Surrogate-model predictions for known or invented materials.

Formula	Symmetry	Case	Method	Remark	Result
Pt₃Sn(111) coating on La₂SiO₅(100)	-	-	ML-r²SCAN+rVV10 with HSE06 band edges	-	Φ_Bn 3.4 eV
Ta(110) coating on Nb₂O₅(110)	-	-	ML-r²SCAN+rVV10 with HSE06 band edges	-	Φ_Bn 0.2 eV
amorphous Ti₀.₅₇Sr₀.₂₈Si₀.₁₅O₁.₇₂	-	-	an ML model of a learned potential	-	ρ 4.1 g/cm³
Mn₂In₂GeC	C2/m, No. 12	-	ML-r²SCAN	-	shear elastic modulus 38 GPa
orthorhombic SrSnO₃(010)/cubic TiCoSb(100) stack	-	-	ML-r²SCAN+rVV10	this method failed a lab check	work per unit area to separate the interface into two free surfaces 2.4 J m⁻²
Zn2CoSi	P21/m	-	ML-GGA-PBEsol	-	room-temperature resistivity 18 μΩ·cm
Pd(100)–ML SnSe interface	-	-	ML-r²SCAN+rVV10 with HSE06 band edges	this method failed a lab check	Φ_Bn 0.6 eV
TiGe₇O₁₆	P2/m, No. 10	Oᵢ defect	ML-r²SCAN with HSE06 band edges	further charges may be stable	(0/+) level relative to the valence band maximum 0.9 eV
TaN contact on In₂AsP(001)	-	-	ML-r²SCAN	-	interfacial energy -0.4 J m⁻²
ML WS₂–amorphous BaO interface	-	-	ML-r²SCAN with hybrid band edges	a learned potential made the glass; this method failed a lab check	CBO (BaO relative to WS₂) 2.4 eV
PbTiO₃/SrZrO₃ heterojunction on CaZr₀.₇₅Ti₀.₂₅O₃(001)	-	-	an ML model of a dielectric-dependent hybrid with spin–orbit coupling	this method failed a lab check	valence band offset E_v(PbTiO₃) − E_v(SrZrO₃) 1.6 eV
MgHgCd₂Se₄	I-42m, No. 121	Zn_Mg defect	ML-HSE	further charges may be stable	(0/+) level relative to the valence band maximum 0.0 eV
Sc₂Pt contact on AlP(001)	-	-	ML-r²SCAN with HSE06 band edges	this method failed a lab check	Φ_Bn 0.3 eV
PbTiO3/PbHfO3 on CaTiO3(001)	-	-	an ML model of a dielectric-dependent hybrid with spin–orbit coupling	this method failed a lab check	valence band offset E_v(PbTiO₃) − E_v(PbHfO₃) 0.3 eV
LaTaON₂	Pna2₁, No. 33	-	ML-r²SCAN	-	bulk modulus B_0 191 GPa
CoPdAl₂(103)	P4/mmm, No. 123	-	ML-r²SCAN	-	surface energy 2.0 J m⁻²
Sc₃Ta₅O₁₂	Pnma, No. 62	-	ML-r²SCAN	without LO-TO splitting	highest optical phonon frequency at Γ 747 cm^-1
In₂Se₃	Cc, No. 9	Mg_In defect	ML-DD-RSH-CAM	further charges may be stable	(−/0) level relative to the valence band maximum 0.4 eV
Zn₃CuSi₂NiAg₃	P4₂/nmc, No. 137	-	ML-r²SCAN	-	bulk modulus B_0 116 GPa
Ca₅Ta₂As₄Se₃	P-1, No. 2	-	ML-r²SCAN+rVV10	-	plasma frequency ω_p 1.8 eV
P63mc InN(10-10) on I-42m Ag2ZnSnS4(001)	-	-	ML-r²SCAN+rVV10 with HSE06 band edges	-	valence band offset E_v(InN) − E_v(Ag₂ZnSnS₄) -0.1 eV
Cr₂SeC	P6₃/mmc, No. 194	v_Se× defect, Se-rich	ML-r²SCAN	-	formation enthalpy 3.0 eV
Ca₂BN₂H(001)	P4/nmm, No. 129	-	ML-r²SCAN	-	surface energy 0.7 J m⁻²
β-In0.5Ga1.5O3/β-Al0.75In0.5Ga0.75O3 on β-Al0.5Ga1.5O3(−201)	-	-	an ML model of a dielectric-dependent hybrid with spin–orbit coupling	this method failed a lab check	valence band offset E_v(β-In₀.₅Ga₁.₅O₃) − E_v(β-Al₀.₇₅In₀.₅Ga₀.₇₅O₃) 0.0 eV